According to ML-r²SCAN, Sc4PdPSe2 (space group P2/m) has a colour parameter L* of 63.2.